Machine-learning estimates, not calculations

* SrO(100)/YScO₃(110) interface: estimated r²SCAN+rVV10 work of separation 0.8 J m-2
* CuPd(110)/MoO₂(100) (tugarinovite structure): estimated r²SCAN+rVV10 (remark: this method has passed no lab check, and failed one on pairs that react) work of separation 1.6 J m-2
* TaO₂(101)/YTaO₄(001) interface: estimated r²SCAN+rVV10 (remark: this method failed a lab check: work of separation) work of separation 2.6 J m-2
* IrSi(101)/WC(112̄0) interface: estimated r²SCAN+rVV10 work of separation 3.9 J m-2
* TaO₂(110)/HfH₂(101) interface: estimated r²SCAN+rVV10 work of separation 1.9 J m-2
* BeS(100)/RbF(100) interface: estimated r²SCAN+rVV10 work of separation 0.8 J m-2
* TiGe₂(010)/Ni₂In₃(0001) interface: estimated r²SCAN+rVV10 work of separation 1.9 J m-2
* Sr(001)/Y₂Si₂O₇(110) (thortveitite structure): estimated r²SCAN+rVV10 (remark: this method failed a lab check: a work of adhesion's change between two substrates) work of separation 0.8 J m-2
* I4/mmm MoSi2(110) on F-43m ZnS(111)A: estimated r²SCAN+rVV10 (remark: this method failed a lab check: work of separation) work of separation 1.1 J m-2
* ThRh₃(110)/NaCl(100) interface: estimated r²SCAN+rVV10 (remark: this method failed a lab check: work of separation) work of separation 0.8 J m-2
* P4/mbm Ta3B2(110) on Pm-3m TiRe(100): estimated r²SCAN+rVV10 work of separation 5.9 J m-2
* RbBr(100)/Gd₃NbO₇(010) interface: estimated r²SCAN+rVV10 work of separation 0.5 J m-2
* MoSi₂(110)/RbLaO₂(0001) interface: estimated r²SCAN+rVV10 (remark: this method failed a lab check: work of separation) work of separation 0.5 J m-2
* Pd₅B₂(100)/Cu₃Sn(100) interface: estimated r²SCAN+rVV10 work of separation 2.8 J m-2
* Pm-3m TiRu(110) on Pnma PtSi(100): estimated r²SCAN+rVV10 work of separation 4.1 J m-2
* ScGe₂(001)/AlGaN₂(010) [wurtzite (10-10)] interface: estimated r²SCAN+rVV10 (remark: this method failed a lab check: work of separation) work of separation 1.8 J m-2
* MnPt(110)/Hf₂Si(211) interface: estimated r²SCAN+rVV10 work of separation 4.1 J m-2
* FePt(001)/SrHg(110) interface: estimated r²SCAN+rVV10 work of separation 2.5 J m-2
* ZrC(100)/Sn(110) interface: estimated r²SCAN+rVV10 work of separation 1.5 J m-2
* Hf(0001)/TaAs₂(201̄) interface: estimated r²SCAN+rVV10 work of separation 4 J m-2
* La₄Ti₃O₁₂(0001)/Sr₃V₂O₈(0001) interface: estimated r²SCAN+rVV10 work of separation 1.9 J m-2
* Ta₃Al₂C(100)/SiO₂(001) [P4₁2₁2] interface: estimated r²SCAN+rVV10 (remark: this method failed a lab check: work of separation) work of separation 2.7 J m-2
* ZrW₂(110)/Nb₂O₅(100) interface: estimated r²SCAN+rVV10 (remark: this method failed a lab check: work of separation) work of separation 3.2 J m-2
* TaSe₃(101̄)/Nb₄AlC₃(0001) interface: estimated r²SCAN+rVV10 work of separation 2.2 J m-2
* Co₂MnSi(111)/K₂PdCl₄(100) interface: estimated r²SCAN+rVV10 (remark: this method failed a lab check: work of separation) work of separation 1 J m-2
* Pm-3m MgAu(110) on Fm-3m PrH2(110): estimated r²SCAN+rVV10 work of separation 1.3 J m-2
* P63/mmc TiSe(10-10) on I41/amd ScVO4(101): estimated r²SCAN+rVV10 (remark: this method failed a lab check: work of separation) work of separation 0.6 J m-2
* Fd-3m HfW2(111) on Im-3m Nb(111): estimated r²SCAN+rVV10 work of separation 5.6 J m-2
* Er(0001)/MoSi₂(001) interface: estimated r²SCAN+rVV10 work of separation 3.8 J m-2
* AcH₂(111)/Co₂Al₉(101) interface: estimated r²SCAN+rVV10 work of separation 1.7 J m-2
* Pm-3m PrMg(100) on P63/mmc Ta2AlC(0001): estimated r²SCAN+rVV10 work of separation 3 J m-2
* Ti₃O(101̄0)/IrGe₄(0001) interface: estimated r²SCAN+rVV10 work of separation 3.5 J m-2